Machine-learning estimates, not calculations

The Sc_Hf–F_i pair in ferroelectric orthorhombic HfO2 was studied in estimated DFT-HSE06 (remark: shallow levels aren't counted), where its donor ionization energy (+/0) equals 5.51 eV.
Within surrogate DFT-HSE06, the F_O–Cu_i pair in quartz (SiO2) (space group P3221) is found to have a pairing energy (F_O′ + Cu_i^{•} -> (F_O–Cu_i)^{×}, energy cost of separating the pair) of 2.59 eV.
Within ML-estimated DFT-HSE06, interstitial Co next to interstitial Cu in diamond cubic Si (space group Fd-3m) is found to have a pairing energy (neutral defects, energy cost of separating the pair) of 0.64 eV.
Vanadium substituting for Si next to Fe in an interstitial position in 4H-SiC was studied in ML-estimated DFT-HSE06 (remark: shallow levels aren't counted), where its E(2+/+) - E_VBM equals 0.45 eV.
Within ML-predicted DFT-HSE06, the Cu_Ga–P_Ga pair in CuAu-I ordered In0.5Ga0.5As (ordered alloy) is found to have a pairing energy (Fermi level at the conduction band minimum, energy cost of separating the pair) of 0.93 eV.
The Al_Ca–F_i pair in CaF2 (space group Fm-3m) was studied in ML-estimated DFT-HSE06, where its pairing energy (Al_Ca^{•} + F_i^{×} -> (Al_Ca–F_i)^{•}, energy cost of separating the pair) equals 0.36 eV.
The Na_Ga–S_O pair in monoclinic Ga2O3 was studied in ML-DFT-HSE06, where its pairing energy (Fermi level at the host's own trapped hole's level, energy cost of separating the pair) equals 4.76 eV.
The Fe_Ga–C_i pair in GaN was studied in estimated DFT-HSE06 (remark: shallow levels aren't counted), where its E(+/0) - E_VBM equals 1.79 eV.
The As_N–As_N pair in AlN was studied in surrogate DFT-HSE06 (remark: shallow levels aren't counted), where its E(+/0) - E_VBM equals 1.97 eV.
Interstitial In diffusion in WS2 (space group P63/mmc) (bulk 2H, +3 charge state) was studied in ML-predicted DFT-r2SCAN, where its migration barrier equals 1.23 eV.
Within ML-estimated DFT-HSE06, the C_Al–Cu_i pair in corundum (Al2O3) is found to have a pairing energy (neutral defects, energy cost of separating the pair) of 5.49 eV.
Within estimated DFT-HSE06, the Be_Ti–O_i pair in anatase TiO2 (space group I41/amd) (remark: shallow levels aren't counted) is found to have an E(−/2−) - E_VBM of 1.69 eV.
Within estimated DFT-r2SCAN, Mg migration by the vacancy mechanism in ZrN (space group Fm-3m) (rock-salt, on Zr's site, paired with a vacancy of Zr) is found to have a migration barrier of 3.76 eV.
The Sr_La–W_La pair in rhombohedral LaAlO3 (space group R-3c) was studied in surrogate DFT-HSE06 (remark: shallow levels aren't counted), where its E(2−/3−) - E_VBM equals 5.11 eV.
The Ga_Ge–Fe_i pair in Ge was studied in ML-estimated DFT-HSE06 (remark: shallow levels aren't counted), where its E(+/0) - E_VBM equals 0.06 eV.
The Al_Ti–Li_i pair in antiferrodistortive SrTiO3 was studied in ML-predicted DFT-HSE06 (remark: shallow levels aren't counted), where its E(+/0) - E_VBM equals 0.43 eV.
Within ML-DFT-HSE06, the S_O–F_i pair in ordered Hf0.5Zr0.5O2 (space group Pc) (ordered alloy) is found to have a pairing energy (Fermi level at the conduction band minimum, energy cost of separating the pair) of 0.51 eV.
The As_S–Si_S pair in 2H-MoS2 was studied in ML-DFT-HSE06 (remark: shallow levels aren't counted), where its E(−/2−) - E_VBM equals 1.43 eV.
Within ML-predicted DFT-HSE06, Ge migration by the interstitial mechanism in ZrSiO4 (space group I41/amd) (zircon-type, charge -2) is found to have a migration barrier of 0.71 eV.
The Sr_Zr–Zn_Zr pair in monoclinic ZrO2 was studied in estimated DFT-HSE06, where its pairing energy (neutral defects, energy cost of separating the pair) equals 1.42 eV.
Interstitial Pd diffusion in ZnO (+2 charge state) was studied in ML-predicted DFT-r2SCAN, where its migration barrier equals 0.82 eV.
As on Mg's site next to N on O's site in MgO (space group Fm-3m) was studied in estimated DFT-HSE06, where its pairing energy (Fermi level at the valence band maximum, energy cost of separating the pair) equals -0.93 eV.
The As_La–V_La pair in hexagonal La2O3 was studied in ML-estimated DFT-HSE06 (remark: shallow levels aren't counted), where its E(+/−) - E_VBM equals 1.29 eV.
Within ML-DFT-HSE06, the Al_Y–As_Y pair in cubic Y2O3 (remark: shallow levels aren't counted) is found to have an E_CBM - E(0/2−) of 1.46 eV.
Within ML-estimated DFT-HSE06, Mn on In's site next to W on In's site in zinc-blende InP (space group F-43m) (remark: shallow levels aren't counted) is found to have an E(2+/+) - E_VBM of 0.42 eV.
Within ML-estimated DFT-HSE06, interstitial Hf diffusion in Cu2O (space group Pn-3m) (cuprite, neutral) is found to have a migration barrier of 0.9 eV.
Interstitial Ge diffusion in SnO2 (space group P42/mnm) (rutile, +2 charge state) was studied in ML-estimated DFT-HSE06, where its migration barrier equals 1.05 eV.
Migration of the Sn_Zn–V_Zn pair in ZnSe (neutral) was studied in surrogate DFT-HSE06, where its migration barrier equals 1.7 eV.
Within ML-estimated DFT-r2SCAN, interstitial F diffusion in CdTe (-1 charge state) is found to have a migration barrier of 0.92 eV.
The P_W–Ti_W pair in 2H-WSe2 was studied in surrogate DFT-HSE06, where its pairing energy (P_W′ + Ti_W′′ -> (P_W–Ti_W)′′′, energy cost of separating the pair) equals -0.72 eV.
The Hf_Sc–V_O pair in bixbyite Sc2O3 was studied in estimated DFT-HSE06, where its pairing energy (Fermi level in the middle of the gap, energy cost of separating the pair) equals -0.6 eV.
Te on As's site next to interstitial O in zinc-blende GaAs (space group F-43m) was studied in ML-estimated DFT-HSE06, where its pairing energy (Te_As^{•} + O_i^{×} -> (Te_As–O_i)^{•}, energy cost of separating the pair) equals 0.05 eV.